Neural-network predictions for materials that may not exist:

ML-HSE06 + spin-orbit coupling run on In0.375Al0.625P/GaAs0.6875P0.3125 on GaAs(110) (remark: this method failed a lab check) finished: barrier height for holes going from the first layer to the second layer = -0.71 eV
ML-r2SCAN with HSE06's shift run on amorphous 44.5In₂O₃-43.8CaO-11.7B₂O₃ (mol%) (remark: a learned potential made the glass; this method failed a lab check) finished: predicted E_Tauc = 2.87 eV
ML-r2SCAN run on manganese zirconium sulfide (MnZr₃S₆) in Cmc2₁ finished: plasma energy ħω_p = 1.52 eV
ML-r2SCAN run on amorphous Al₂O₃–crystalline VAlC₂ interface, with 4.5 interfacial O atoms per nm² (remark: a learned potential made the glass) finished: work per unit area to separate the interface without relaxation = 2.67 J/m^2